Machine-learning estimates, not calculations

ML-predicted HSE06 predicts that Si occupying one W site next to substitutional Sn on the W site in bulk 2H-WSe2 has an association energy for Si_W(0) + Sn_W(-1) → Si_W–Sn_W(-1) of 0.27 eV.
ML-estimated HSE06 gives Au on Si's site next to Sn on Si's site in c-Si a binding energy of the 0 complex of 0.22 eV.
ML-estimated HSE06 predicts that the first-neighbour pair formed by Al substituting for Zr and W at a site normally held by Zr in monoclinic ZrO2 has a reaction energy gain for Al_Zr(-1) + W_Zr(-1) → Al_Zr–W_Zr(-2) of -0.07 eV.
surrogate HSE06 gives C at a site normally held by N directly beside a single Sn atom replacing B in cubic BN a binding energy of the +1 complex of 0.83 eV.
ML-predicted HSE06 predicts that the In_Zr-Sb_Zr complex in HfZrO4 in Pc (an ordered alloy) (remark: shallow levels aren't counted) has a position of the -2/-3 level above the VBM of 5.45 eV.
ML-estimated HSE06 gives a single Li atom replacing Ga and the H interstitial side by side in crystalline InGaZnO4, with Ga and Zn ordered in rows (remark: shallow levels aren't counted) a transition level above valence band (+1/0) of 0.42 eV.
ML-estimated HSE06 predicts that substitutional F on the O site and a single As atom replacing Hf side by side in monoclinic HfO2 has a binding energy when E_F lies at mid-gap of 0.02 eV.
ML-estimated HSE06 gives the O_C–V_C complex with charge -1 in SiC in F-43m (3C) a migration barrier of 4.04 eV.
estimated HSE06 gives a vacancy on the Al sublattice paired with As occupying one N site at nearest-neighbour distance in wurtzite AlN an association energy for As_N(+1) + v_Al(+1) → As_N–v_Al(+2) of 5.84 eV.
ML-estimated HSE06 predicts that a complex of Ca in place of one Ga atom and a C interstitial in wurtzite GaN (remark: shallow levels aren't counted) has a +1/0 thermodynamic level (from VBM) of 1.73 eV.
ML-predicted HSE06 gives the Ge_Ga-F_i complex in zinc-blende GaAs an energy released by the reaction Ge_Ga(+1) + F_i(-1) → Ge_Ga–F_i(0) of 0.39 eV.
ML-predicted HSE06 gives a nearest-neighbor pair of an extra, interstitial iron atom and silicon replacing a scandium atom in bixbyite Sc2O3 a binding energy (attraction positive) for Si_Sc(+1) + Fe_i(+1) → Si_Sc–Fe_i(+2) of 0.42 eV.
ML-HSE06 gives the Co interstitial immediately neighbouring an extra Co atom between lattice sites in β-Ga2O3 (remark: shallow levels aren't counted) a location of ε(+4/+3) above the valence band edge of 2.02 eV.
estimated HSE06 gives C on Sn's site next to Zr on Sn's site in tetragonal rutile SnO2 an association energy for C_Sn(+1) + Zr_Sn(0) → C_Sn–Zr_Sn(+1) of 0.61 eV.
estimated HSE06 predicts that the Te_O substitutional defect paired with Hf substituting for Si at nearest-neighbour distance in α-quartz SiO2 has a binding energy (positive if they attract) (Hf_Si(0) + Te_O(-1) → Hf_Si–Te_O(-1)) of 0.94 eV.
estimated HSE06 predicts that the H_i defect and the Nb_Si substitutional defect on neighbouring sites in zircon, ZrSiO4 (remark: shallow levels aren't counted) has a thermodynamic -1/-2 level above the valence band of 6.09 eV.
ML-predicted HSE06 predicts that a F atom occupying an As site beside Al at an In site in CuAu-I ordered InGaAs2 (an ordered alloy) (remark: shallow levels aren't counted) has a +2/0 charge-state transition energy above the VBM of 0.46 eV.
ML-predicted HSE06 gives N occupying one O site adjacent to the K interstitial in rock-salt MgO (remark: shallow levels aren't counted) a transition level below conduction band (+4/+2) of 6.47 eV.
ML-estimated HSE06 predicts that Nb on Al moving with a neighbouring V_Al with charge -1 in Al2O3 (corundum) has a migration barrier of 2.74 eV.
ML-predicted HSE06 predicts that the Mo vacancy immediately neighbouring Cu at a site normally held by Mo in bulk 2H-MoS2 has a neutral binding energy of 1.57 eV.
estimated HSE06 gives interstitial Fe next to interstitial Mn in diamond (C) (remark: shallow levels aren't counted) a 0/-1 transition level relative to the CBM (downward) of 0.68 eV.
estimated HSE06 predicts that a strontium atom occupying a silicon site paired with a nitrogen atom at an interstitial site in β-Si3N4 has a binding energy of the pair in charge state -5 of -1.61 eV.
surrogate HSE06 predicts that a nearest-neighbor pair of a missing Si atom and Fe at a Ge site in zinc-blende SiGe (an ordered alloy) has a binding energy for all-neutral constituents of 1.31 eV.
surrogate HSE06 gives Re on the La sublattice and the Mn_i defect on neighbouring sites in A-La2O3 a binding energy for Re_La(0) + Mn_i(-1) → Re_La–Mn_i(-1) of 1.63 eV.
estimated HSE06 predicts that Ta migration by the interstitial mechanism in CaF2 in Fm-3m (fluorite-type, charge +1) has a migration barrier of 1.56 eV.
ML-estimated HSE06 gives Ge-site Hf with an adjacent Ge vacancy [0] in Ge (diamond-cubic) an activation energy for migration of 1.65 eV.
ML-predicted HSE06 predicts that a nearest-neighbor pair of a F_i interstitial and an oxygen atom occupying an indium site in bixbyite In2O3 in Ia-3 has a binding energy of the +1 complex of 1.46 eV.
estimated HSE06 predicts that a single Ga atom replacing Sr and Ga at a site normally held by Ti on neighbouring sites in tetragonal SrTiO3 in I4/mcm has an energy released by the reaction Ga_Sr(+1) + Ga_Ti(-1) → Ga_Sr–Ga_Ti(0) of 0.08 eV.
surrogate HSE06 gives Hf at a site normally held by Ge and substitutional W on the Ge site side by side in α-quartz GeO2 in P3121 a binding energy at E_F = the host's own trapped hole's level of 0.14 eV.
ML-predicted HSE06 gives Be on Y's site next to interstitial K in bixbyite Y2O3 a binding energy (positive if they attract) (Be_Y(-1) + K_i(+1) → Be_Y–K_i(0)) of 1.04 eV.
ML-predicted HSE06 predicts that diffusing Au interstitials with charge -1 in BeO in P63mc (wurtzite) has a hopping barrier for long-range diffusion of 1.16 eV.
ML-predicted HSE06 gives Ta interstitial carrying total charge +1 in zinc-blende BAs a migration enthalpy of 2.6 eV.